Calculated results with some random noise added

approximate HSE06 gives interstitial H in zinc-blende GaSb (remark: the host may rearrange around H_i(-1)) a thermodynamic +1/-1 level above the valence band of 0.47 eV.

approximate HSE06 predicts that Cd on Ga's site next to P on N's site in wurtzite GaN (remark: Cd_Ga–P_N(+4) can rearrange into a lower defect; Cd_Ga–P_N(+4) may not be converged; Cd_Ga–P_N can rearrange into a lower defect) has a thermodynamic charge transition level (+4/0) from the valence band of 0.15 eV.

approximate HSE06 gives Be in place of one In atom next to a missing In atom in zinc-blende InP (remark: Be_In–v_In(0) can rearrange into a lower defect; the host may rearrange around Be_In–v_In(0); Be_In–v_In can rearrange into a lower defect) a 0/-3 charge-state transition energy above the VBM of 1.61 eV.

approximate HSE06 predicts that a Ga atom occupying a Si site paired with substitutional Sn on the Si sublattice in alpha-quartz SiO2 (remark: the host may rearrange around Ga_Si–Sn_Si(+1)) has a ε(+1/0) referenced to the valence band edge of 0.36 eV.

approximate HSE06 gives Au on Si's site next to P on Si's site in silicon (remark: at or just beyond a band edge in HSE06) a E(-1/-2) − E_VBM of 1.26 eV.

approximate HSE06 gives Na occupying one Zn site next to one Mg atom in place of a host Zn atom in wurtzite ZnO (remark: a level of Mg_Zn–Na_Zn(0) may be missing) a E(0/-1) − E_VBM of 0.56 eV.

approximate HSE06 gives the N_Se-O_Se pair in 2H-WSe2 a ε(0/-1) above the valence band maximum of 0.18 eV.

approximate HSE06 gives Y on Al's site next to interstitial N in wurtzite AlN a E(0/-1) − E_VBM of 2.32 eV.

approximate HSE06 gives a H atom at an interstitial site beside B substituting for Si in Si2N2O in Cmc21 a ε(+1/0) referenced to the valence band edge of 0.03 eV.

approximate HSE06 gives the nearest-neighbour pair of interstitial O and the N_i defect in 4H-SiC (remark: N_i–O_i can rearrange into a lower defect; at or just beyond a band edge in HSE06) a position of the -1/-3 level above the VBM of 2.98 eV.

approximate HSE06 predicts that a S_O substitution paired with sulfur at an oxygen site in m-HfO2 (remark: S_O–S_O(+6) may not be converged; the host may rearrange around S_O–S_O(+6); a level of S_O–S_O may be missing) has a +6/+4 ionization level above the VBM of 1.53 eV.

approximate HSE06 predicts that a missing Zn atom in zinc-blende ZnSe in F-43m has an energy of the 0/-1 transition above the valence band top of 0.47 eV.

approximate HSE06 predicts that the Ge_Si-V_N complex in β-Si3N4 has a (-1/-2) level measured from the valence band maximum of 4.77 eV.

approximate HSE06 gives a missing indium atom beside a silicon atom occupying a gallium site in CuAu-I ordered InGaAs2 in P-4m2 (an ordered alloy) (remark: Si_Ga–v_In(+1) can rearrange into a lower defect; Si_Ga–v_In can rearrange into a lower defect; at or just beyond a band edge in HSE06) a (+1/0) level measured from the valence band maximum of -0.13 eV.

approximate HSE06 predicts that the nearest-neighbour configuration of substitutional Ga on the In site and Ga occupying one In site in cubic In2O3 has a thermodynamic +1/0 level above the valence band of 0.81 eV.

approximate HSE06 predicts that Al at a site normally held by Hf with a single F atom replacing O as its nearest neighbour in Hf0.5Zr0.5O2 in hafnia's polar orthorhombic form, with Hf and Zr in alternate (001) planes has a transition level for -1/-2 relative to the VBM of 4.95 eV.

approximate HSE06 gives Ti replacing a Mg atom in rock-salt MgO a +2/+1 ionization level above the VBM of 3.02 eV.

approximate HSE06 predicts that a complex of F at an O site and F on the O site in zircon-type HfSiO4 (remark: F_O–F_O(0) has rearranged away from the named sites; the host may rearrange around F_O–F_O(0); the host may rearrange around F_O–F_O(-2)) has a (0/-2) level measured from the valence band maximum of 6.09 eV.

approximate HSE06 gives the nearest-neighbour configuration of Sb at a site normally held by Ge and one P atom in place of a host Ge atom in diamond-cubic Ge in Fd-3m a transition level for +2/0 relative to the VBM of 0.19 eV.

approximate HSE06 gives substitutional Ge on the Zr sublattice next to N substituting for O in baddeleyite (ZrO2) (remark: the host may rearrange around Ge_Zr–N_O(+7); Ge_Zr–N_O(+7) may not be converged; Ge_Zr–N_O(+5) has rearranged away from the named sites) a position of the +7/+5 level above the VBM of -0.01 eV.

approximate HSE06 gives Be on the Ga site in beta-Ga2O3 a position of the 0/-1 level above the VBM of 0.78 eV.